According to ML-HSE06 hybrid DFT, Ba4Sr8Cd4Ga19Si19 [C2/c] has a predicted VBM–CBM gap of 0.00 eV.
According to ML-DFT (PBEsol), NaTh2N3 [Immm] has a predicted VBM–CBM gap of 0.87 eV.
At the ML-r2SCAN+rVV10 level, the Ba15TiGa6Sb20(010) surface [Cccm] shows a surface energy of 0.55 J/m^2.
At the ML-r2SCAN0 level, K2SnRhAuF11 [P42/mnm] shows a static dielectric constant ε0 of 5.72.